{"compound": "As4O9", "space_group": "#167", "method": "ML-r²SCAN + spin-orbit coupling", "SOC-induced spin-splitting parameter α (conduction band) [eV Å]": 0.0000}
{"compound": "Sc3BO6", "space_group": "#148", "method": "ML-r²SCAN + spin-orbit coupling", "SOC-induced spin-splitting parameter α (conduction band) [eV Å]": 0.0000}
{"compound": "KBaCuH4", "space_group": "#11", "method": "ML-r²SCAN + spin-orbit coupling", "SOC-induced spin-splitting parameter α (conduction band) [eV Å]": 0.0000}
{"compound": "Rb4TeS", "space_group": "P4/mmm", "method": "ML-r²SCAN + spin-orbit coupling", "SOC-induced spin-splitting parameter α (conduction band) [eV Å]": 0.0000}
{"compound": "K3CuF4", "space_group": "#121", "method": "ML-r²SCAN + spin-orbit coupling", "SOC-induced spin-splitting parameter α (conduction band) [eV Å]": 0.0617}
{"compound": "Se4S5", "space_group": "#11", "method": "ML-r²SCAN + spin-orbit coupling", "SOC-induced spin-splitting parameter α (conduction band) [eV Å]": 0.0000}
{"compound": "Ca3Y2Te6", "space_group": "#166", "method": "ML-r²SCAN + spin-orbit coupling", "SOC-induced spin-splitting parameter α (conduction band) [eV Å]": 0.0000}
{"compound": "Cs3Rb9Na8Ag4Sb8", "space_group": "P-1", "method": "ML-r²SCAN + spin-orbit coupling", "SOC-induced spin-splitting parameter α (conduction band) [eV Å]": 0.0000}
{"compound": "TbMoO4F", "space_group": "#14", "method": "ML-r²SCAN + spin-orbit coupling", "SOC-induced spin-splitting parameter α (conduction band) [eV Å]": 0.0000}
{"compound": "GdF3", "space_group": "Pnma", "method": "ML-r²SCAN + spin-orbit coupling", "SOC-induced spin-splitting parameter α (conduction band) [eV Å]": 0.0000}
{"compound": "SbOF", "space_group": "#14", "method": "ML-r²SCAN + spin-orbit coupling", "SOC-induced spin-splitting parameter α (conduction band) [eV Å]": 0.0000}
{"compound": "Mg15SnAs8N24", "space_group": "#1", "method": "ML-r²SCAN + spin-orbit coupling", "SOC-induced spin-splitting parameter α (conduction band) [eV Å]": 0.0589}